C6F8FeN4O3 [P-1, No. 2] by ML-r2SCAN+rVV10 -> splitting of the top two valence bands 0.698 eV
Cr2HfO8 [P213, No. 198] by ML-r2SCAN -> splitting of the top two valence bands 0.000 eV
Cs6H2BrClF2 [Pna21, No. 33] by ML-r2SCAN+rVV10 -> splitting of the top two valence bands 0.005 eV
CaGe2Cl6 [C2/c, No. 15] by ML-r2SCAN -> splitting of the top two valence bands 0.024 eV
AlTlBrCl [R3m, No. 160] by ML-r2SCAN+rVV10 -> splitting of the top two valence bands 1.807 eV
NaYP2O7 [P21] by ML-r2SCAN -> splitting of the top two valence bands 0.004 eV
AuAgNa2Cl6 [I4/mmm, No. 139] by ML-r2SCAN+rVV10 -> splitting of the top two valence bands 0.802 eV
K3IrO5 [P212121] by ML-r2SCAN -> splitting of the top two valence bands 0.000 eV
ZnLi6F8 [Fm-3m, No. 225] by ML-r2SCAN -> splitting of the top two valence bands 0.003 eV
Tl2O2F6 [P1, No. 1] by ML-r2SCAN -> splitting of the top two valence bands 0.549 eV
LiSbSO2F6 [P6322, No. 182] by ML-r2SCAN -> splitting of the top two valence bands 0.001 eV
Cs4RbMoWSe7 [Cmc21] by ML-r2SCAN+rVV10 -> splitting of the top two valence bands 0.007 eV
C10H14FN5O5 [P21, No. 4] by ML-r2SCAN+rVV10 -> splitting of the top two valence bands 0.001 eV
AlGdO4 [Cmmm, No. 65] by ML-r2SCAN -> splitting of the top two valence bands 0.490 eV
CaAsF10B [P-3m1, No. 164] by ML-r2SCAN -> splitting of the top two valence bands 0.002 eV
InBeRaSbO6 [F-43m, No. 216] by ML-r2SCAN -> splitting of the top two valence bands 0.000 eV
Mg8Ag8Br3F21 [Ima2] by ML-r2SCAN -> splitting of the top two valence bands 0.006 eV
CdZn4S4Se [Imm2] by ML-r2SCAN+rVV10 -> splitting of the top two valence bands 0.005 eV
AgPO3 (silver metaphosphate) [P21212, No. 18] by ML-r2SCAN -> splitting of the top two valence bands 0.001 eV
YS2 (yttrium disulfide) [C2/m, No. 12] by ML-r2SCAN+rVV10 -> splitting of the top two valence bands 0.166 eV
AlCu2CeS4 [I222, No. 23] by ML-r2SCAN -> splitting of the top two valence bands 0.664 eV
CH2N5K [Pnma, No. 62] by ML-r2SCAN+rVV10 -> splitting of the top two valence bands 0.001 eV
SnMn2F8 [C2/m, No. 12] by ML-r2SCAN -> splitting of the top two valence bands 0.094 eV
Fr2AgScF6 [Fm-3m] by ML-r2SCAN -> splitting of the top two valence bands 0.000 eV
Sr2WN3 [P21/c] by ML-r2SCAN -> splitting of the top two valence bands 0.009 eV
Hg3ScLuS4Cl4 [Pmm2, No. 25] by ML-r2SCAN+rVV10 -> splitting of the top two valence bands 0.036 eV
TlGa3I8 [C2/m] by ML-r2SCAN+rVV10 -> splitting of the top two valence bands 0.112 eV
PrIn2AgIrF13 [P43] by ML-r2SCAN -> splitting of the top two valence bands 0.001 eV
Ba3Sc2As4 [P21/c] by ML-r2SCAN+rVV10 -> splitting of the top two valence bands 0.000 eV
C26H32Cl2N4NiO2 [P-1, No. 2] by ML-r2SCAN+rVV10 -> splitting of the top two valence bands 0.152 eV
CaRb2I3Br [Immm, No. 71] by ML-r2SCAN+rVV10 -> splitting of the top two valence bands 0.008 eV
Mg3SbBr3 [Pm-3m] by ML-r2SCAN+rVV10 -> splitting of the top two valence bands 0.000 eV